Approximate values from a learned model.

## non-crystalline Fe0.4B0.34Au0.26
ML-r2SCAN meta-GGA results
remark: a learned potential made the glass
density: 10.7 g/cm³

## Ge0.5S0.25Se0.15Te0.1 glass
ML-r2SCAN+rVV10 results
remark: a learned potential made the glass
density: 4.4 g/cm³

## hafnium zirconium aluminum oxynitride glass (Hf0.66Zr0.24Al0.1O0.401N1.032)
ML-r2SCAN+rVV10 results
remark: a learned potential made the glass
density: 8.6 g/cm³

## Bi0.63Sr0.32Zr0.05O1.36 glass
ML-r2SCAN+rVV10 results
remark: a learned potential made the glass
density: 6.9 g/cm³

## Ta0.36Hf0.35Sr0.29O1.89 glass
ML-r2SCAN+rVV10 results
remark: a learned potential made the glass
density: 7.4 g/cm³

## Se0.48Ge0.4As0.12 glass
ML-r2SCAN+rVV10 results
remark: a learned potential made the glass
density: 4.6 g/cm³

## Ag0.65Te0.13Sb0.11Ge0.11 glass
ML-r2SCAN+rVV10 results
remark: a learned potential made the glass
density: 8.3 g/cm³

## amorphous Hf72B14Nb9Si5 oxide
ML-r2SCAN+rVV10 results
remark: a learned potential made the glass
density: 7.8 g/cm³

## B0.5Hf0.5O1.75 glass
ML-r2SCAN+rVV10 results
remark: a learned potential made the glass
density: 6.2 g/cm³

## silicon zirconium oxynitride glass (Si0.55Zr0.45O0.8N0.8)
ML-r2SCAN+rVV10 results
remark: a learned potential made the glass
density: 4.2 g/cm³

## amorphous Hf72Ca28 oxide
ML-r2SCAN+rVV10 results
remark: a learned potential made the glass
density: 7.8 g/cm³

## non-crystalline Fe0.59Ni0.27P0.14
ML-r2SCAN meta-GGA results
remark: a learned potential made the glass
density: 7.6 g/cm³

## amorphous Hf64Pb36 oxide
ML-r2SCAN+rVV10 results
remark: a learned potential made the glass
density: 8.9 g/cm³

## non-crystalline W0.46Cu0.36Pt0.18
ML-r2SCAN meta-GGA results
remark: a learned potential made the glass
density: 15.9 g/cm³

## In0.43Mg0.27Sn0.21Si0.09O1.52 glass
ML-r2SCAN+rVV10 results
remark: a learned potential made the glass
density: 5.7 g/cm³

## amorphous As72Sb13In15
ML-r2SCAN+rVV10 results
remark: a learned potential made the glass
density: 5.6 g/cm³

## amorphous Zn90Cr10 oxide
ML-r2SCAN+rVV10 results
remark: a learned potential made the glass
density: 5.5 g/cm³

## amorphous Hf15Te85
ML-r2SCAN+rVV10 results
remark: a learned potential made the glass
density: 6.2 g/cm³

## Zr0.8Te0.14Nb0.06O2.03 glass
ML-r2SCAN+rVV10 results
remark: a learned potential made the glass
density: 5.4 g/cm³

## a-Sr37.1Al15.1O23.9N23.9
ML-r2SCAN+rVV10 results
remark: a learned potential made the glass
density: 4.1 g/cm³

## amorphous B52Al48 oxynitride with 24% N
ML-r2SCAN+rVV10 results
remark: a learned potential made the glass
density: 2.6 g/cm³

## amorphous Ta47Si37Sr16 oxide
ML-r2SCAN+rVV10 results
remark: a learned potential made the glass
density: 5.4 g/cm³

## Ga0.38In0.31Sn0.17Zn0.14O1.52 glass
ML-r2SCAN+rVV10 results
remark: a learned potential made the glass
density: 6.1 g/cm³

## amorphous Ti58B28Sn14
ML-r2SCAN meta-GGA results
remark: a learned potential made the glass
density: 5.1 g/cm³